ML-r2SCAN+rVV10 shifted to the HSE06 gap predicts that Li4CoCl5 (space group C2/m) has a direct absorption edge (α = 10 μm⁻¹) of 5.52 eV.
ML-r2SCAN+rVV10 shifted to the HSE06 gap predicts that C10H14N8O4Se2 (space group P21/c) has a direct absorption edge (α = 10 μm⁻¹) of 4.64 eV.
ML-r2SCAN shifted to the HSE06 gap predicts that TaCaLi2F8 (space group I-4) has a direct absorption edge (α = 10 μm⁻¹) of 7.14 eV.
ML-r2SCAN+rVV10 shifted to the HSE06 gap predicts that Cs2USn2S6 (space group C2/m) has a direct absorption edge (α = 10 μm⁻¹) of 1.96 eV.